Estimates for ideal, clean interfaces

Q: What does ML-estimated r2SCAN+rVV10 give for Fm-3m Pb(111) on Pnma ZrPtGe(001)?
A: The interfacial work of separation is 1.89 J/m².

Task: estimate the ML-estimated r2SCAN+rVV10 result for RuO<sub>2</sub>(110) covered by Ta(110) (remark: this method has passed no lab check, and failed one on pairs that react).
Answer: interfacial work of separation 4.76 J/m²

Q: What does ML-estimated r2SCAN+rVV10 give for P42/mnm ZnF2(100) on Pm-3m SrTiO3(110)?
A: The interfacial work of separation is 2 J/m².

Q: What does ML-estimated r2SCAN+rVV10 give for MgI<sub>2</sub>(0001) covered by Nb<sub>3</sub>Si<sub>2</sub>(110) (remark: this method failed a lab check: work of separation)?
A: The interfacial work of separation is 0.46 J/m².

Q: What does ML-estimated r2SCAN+rVV10 give for Ti<sub>2</sub>O(01-11) covered by hexagonal YSi<sub>2</sub>(11-20)?
A: The interfacial work of separation is 2.08 J/m².

Task: estimate the ML-estimated r2SCAN+rVV10 result for Fm-3m VN(100) on P4/mmm FeNi(001).
Answer: interfacial work of separation 3.69 J/m²

Q: What does ML-estimated r2SCAN+rVV10 give for Fm-3m TaC(100) on I4/mmm La2O2Te(101) (remark: this method failed a lab check: work of separation)?
A: The interfacial work of separation is 0.66 J/m².

Task: estimate the ML-estimated r2SCAN+rVV10 result for Ni(001) on W-ended WC(0001) (tungsten carbide structure) (remark: this method has passed no lab check, and failed one on pairs that react).
Answer: interfacial work of separation 5.71 J/m²

Task: estimate the ML-estimated r2SCAN+rVV10 result for CaTiO<sub>3</sub>(100) covered by Sb(0001) (remark: this method failed a lab check: a work of adhesion's change between two substrates).
Answer: interfacial work of separation 0.33 J/m²

Task: estimate the ML-estimated r2SCAN+rVV10 result for YSi(001) covered by Ni(111).
Answer: interfacial work of separation 3.12 J/m²

Q: What does ML-estimated r2SCAN+rVV10 give for Bi<sub>2</sub>O<sub>2</sub>Te(101) covered by ZrRh<sub>3</sub>(100) (remark: this method failed a lab check: work of separation)?
A: The interfacial work of separation is 2.42 J/m².

Task: estimate the ML-estimated r2SCAN+rVV10 result for Fd-3m PrPt2(111) on C2/c CaGa4O7(100) (remark: this method failed a lab check: work of separation).
Answer: interfacial work of separation 3.25 J/m²

Task: estimate the ML-estimated r2SCAN+rVV10 result for Im-3m Na(110) on P-62m TaN(10-11).
Answer: interfacial work of separation 1.25 J/m²

Q: What does ML-estimated r2SCAN+rVV10 give for Ac(110) covered by Sr<sub>2</sub>Nb<sub>5</sub>O<sub>9</sub>(001)?
A: The interfacial work of separation is 2.08 J/m².

Q: What does ML-estimated r2SCAN+rVV10 give for Ba<sub>2</sub>MgWO<sub>6</sub>(110) covered by WSi<sub>2</sub>(001) (remark: this method failed a lab check: work of separation)?
A: The interfacial work of separation is 1.55 J/m².

Q: What does ML-estimated r2SCAN+rVV10 give for P4/nmm BiOF(001) on P-31m CaSb2O6(10-12)?
A: The interfacial work of separation is 0.75 J/m².

Task: estimate the ML-estimated r2SCAN+rVV10 result for RbYS<sub>2</sub>(10-11) covered by IrO<sub>2</sub>(110) (remark: this method failed a lab check: work of separation).
Answer: interfacial work of separation 0.51 J/m²

Q: What does ML-estimated r2SCAN+rVV10 give for Mg(0001) covered by Nb<sub>5</sub>N<sub>6</sub>(0001)?
A: The interfacial work of separation is 1.44 J/m².

Q: What does ML-estimated r2SCAN+rVV10 give for TmTl(100) covered by MoN(10-10)?
A: The interfacial work of separation is 3.52 J/m².

Task: estimate the ML-estimated r2SCAN+rVV10 result for TbHg(100) covered by Ti(0001).
Answer: interfacial work of separation 3.11 J/m²

Q: What does ML-estimated r2SCAN+rVV10 give for HfGeTe<sub>4</sub>(010) covered by Mg<sub>2</sub>Sn(110)?
A: The interfacial work of separation is 0.48 J/m².

Task: estimate the ML-estimated r2SCAN+rVV10 result for Pnma NiSi(001) on P-3m1 Mg3Nb6O11(11-20) (remark: this method failed a lab check: work of separation).
Answer: interfacial work of separation 1.72 J/m²

Task: estimate the ML-estimated r2SCAN+rVV10 result for rhombohedral CuAlO<sub>2</sub>(01-12) covered by Rh<sub>2</sub>P(110) (remark: this method failed a lab check: work of separation).
Answer: interfacial work of separation 1.1 J/m²

Q: What does ML-estimated r2SCAN+rVV10 give for Sn-terminated Zr<sub>2</sub>SnC(0001) covered by Os(0001) (remark: this method has passed no lab check, and failed one on pairs that react)?
A: The interfacial work of separation is 3.82 J/m².